Note: every value here is a machine-learned estimate of the named method's result; none was calculated or measured. Some random noise has been added.

For interstitial palladium located at the Si(100)/TiNi<sub>2</sub>Ga boundary (remark: an idealized interface), ML-DFT (r2SCAN) gives the segregation energy as about -1.5 eV.
Within the ML-DFT (r2SCAN) approximation, the segregation energy per dopant atom for the zinc interstitial sitting between the amorphous Sc<sub>0.6</sub>La<sub>0.4</sub>O<sub>1.5</sub> film and the Si(100) surface (remark: an idealized interface; a learned potential made the glass) takes the value -2.91 eV.
Density functional theory with ML-DFT (r2SCAN) puts the segregation energy (minimum dopant energy over interface sites minus its energy within the semiconductor) for nitrogen on a host lattice site at the interface that Ge(110) forms with NbGe<sub>2</sub> (remark: an idealized interface) at about -2.1 eV.
Estimated segregation energy (energy change on moving the dopant from inside the semiconductor to its most stable interface site) for the Y<sub>2</sub>Au (relaxed from COD 2018284)/Si(100) interface with one sodium atom in an interstitial position (remark: an idealized interface) (ML-DFT (r2SCAN)): -1.1 eV.
